A machine-learned model estimated all of the following values to approximate the stated functional; they are not calculations or measurements. Some random noise has been added.

For N at a site normally held by Si at the plane of contact between lanthanum dihydride (relaxed from COD 1538926) and silicon(111) (remark: an idealized interface), ML-r2SCAN gives the segregation energy (dopant energy at the best interface site minus that inside the semiconductor) as -0.80 eV.
For the N-on-Si substitution in the interfacial region of cobalt/silicon(100) (remark: an idealized interface), we find the ML-r2SCAN segregation energy (final minus initial energy as the dopant leaves the semiconductor interior for the best interface site) to be -2.7 eV.
What does ML-r2SCAN give for the dopant segregation energy of the W interstitial placed at the amorphous Zn0.7Zr0.3O1.3-on-silicon(100) interface (remark: an idealized interface; a learned potential made the glass)? about 0.0 eV.
Property: minimum segregation energy (interface minus semiconductor interior, at the most favourable site); system: the Ti3Cu4/silicon(110) heterointerface hosting a single Zr interstitial (remark: an idealized interface); ML-r2SCAN value: about -3.1 eV.
ML-r2SCAN | substitutional Sb on the Si site at the junction of Cr3Ga (relaxed from COD 1524415) and silicon(110) (remark: an idealized interface) | interfacial segregation energy | -0.99 eV
For the Pd interstitial at the interface of VCoSi (relaxed from COD 8102916) on silicon(111) (remark: an idealized interface), the bulk-to-interface transfer energy (dopant energy at the best interface site minus that in the semiconductor) expected from ML-r2SCAN is about -2.1 eV.
When a single Sc interstitial where lutetium meets silicon(111) (remark: an idealized interface) is treated with ML-r2SCAN, the segregation energy (final minus initial energy as the dopant leaves the semiconductor interior for the best interface site) is about -3.0 eV.
With ML-r2SCAN, the bulk-to-interface transfer energy (dopant energy at the best interface site minus that in the semiconductor) for the Mo3Ge/silicon(110) interface with B on the Si sublattice (remark: an idealized interface) is -0.80 eV.
For Mg occupying one Ge site at the interface that germanium(100) forms with Nb3Au2 (remark: an idealized interface), the ML-r2SCAN minimum segregation energy (interface minus semiconductor interior, at the most favourable site) is -1.90 eV.
If you need the segregation energy per atom (most stable interface position minus a position inside the semiconductor) for an interface between gadolinium and silicon(100) containing one Ga atom in place of a host Si atom (remark: an idealized interface), ML-r2SCAN gives -1.1 eV.
Property: bulk-to-interface transfer energy (dopant energy at the best interface site minus that in the semiconductor); system: the Cu_i defect located at the SiGe(110)/platinum boundary (remark: an idealized interface); ML-r2SCAN value: about -2.1 eV.
Our ML-r2SCAN estimate of the segregation energy per dopant atom for gallium (α-gallium) on SiGe(100) with the Zr interstitial at the interface (remark: an idealized interface) is -2.36 eV.
Entry for the hafnium nitride/silicon(110) interface with Zr at an interstitial site (remark: an idealized interface): ML-r2SCAN segregation energy (minimum dopant energy over interface sites minus its energy within the semiconductor) = -1.3 eV.
Entry for an extra Pt atom between lattice sites at the interface of germanium(100) with an overlayer of ScPt3 (remark: an idealized interface): ML-r2SCAN dopant segregation energy = -1.0 eV.
